Approximate values: calculated results with some random noise added.

In the approximate HSE description of the Al-Mg pair (AlB–MgB) in h-BN (remark: Al_B–Mg_B(0) has rearranged away from the named sites), the binding energy of the complex for neutral defects (isolated defects minus complex) is 0.59 eV.
At the approximate HSE level, the binding energy of the complex for neutral defects (isolated defects minus complex) for the B-vacancy pair (BC–VSi) in 3C-CSi (F-43m) (remark: B_C–v_Si(0) can rearrange into a lower defect; v_Si can rearrange into a lower defect) is about 1.54 eV.
Result for the B-Sn pair (BSi–SnGe) in zinc blende Si0.5Ge0.5 (ordered alloy phase) (remark: B_Si–Sn_Ge(-1) can rearrange into a lower defect; B_Si(-1) can rearrange into a lower defect; Sn_Ge(0) can rearrange into a lower defect), approximate HSE level, binding energy of the complex for neutral defects (isolated defects minus complex): -0.22 eV.
Approximate HSE binding energy of the complex for neutral defects (isolated defects minus complex) for the Ge-Mg pair (GeAl–MgAl) in alpha-Al2O3 (R-3c): 5.90 eV.
Applied to the F-Li pair (FO–LiGa) in beta-Ga2O3 (C2/m), approximate HSE gives the binding energy of the complex for neutral defects (isolated defects minus complex) as about 4.67 eV.
For a system consisting of the O-F pair (O_N–F_i) in wurtzite GaN (remark: F_i can rearrange into a lower defect), the approximate HSE binding energy of the complex for neutral defects (isolated defects minus complex) is about 3.20 eV.
Applied to B on Ge's site next to B on Si's site in zinc-blende SiGe (F-43m, an ordered alloy) (remark: B_Si(-1) can rearrange into a lower defect), approximate HSE gives the binding energy of the complex for neutral defects (isolated defects minus complex) as about -0.60 eV.
